A fitted model's guesses for possibly hypothetical materials

Calculations on platinum disulfide monolayer contacted by iridium (100) with ML-r2SCAN+rVV10 with HSE06 band edges (remark: this method failed a lab check) yield an electron barrier of 1.3 eV.

Calculations on a ZnTe0.9375S0.0625/MgS0.3125Se0.1875Te0.5 heterostructure, strained to ZnTe (001) with ML-HSE06+SOC (remark: this method failed a lab check) yield a hole barrier from the first layer into the second of 0.9 eV.

Calculations on orthorhombic BaPd5As3 (space group Cmcm, orthorhombic) with ML-r2SCAN meta-GGA yield a plasma frequency of 2.6 eV.

With ML-r2SCAN meta-GGA, we obtain for a rhombohedral Na3PdC2(01-12) slab (space group R-3m, rhombohedral) a work function of 2.3 eV.